Crystal, Space group, Theory, Bandwidth of hyperbolic dispersion [eV]
Y4Cu2Hf5, P2/m, ML-r²SCAN, 0.00
GeNiRuTi, I-4m2, ML-r²SCAN, 0.00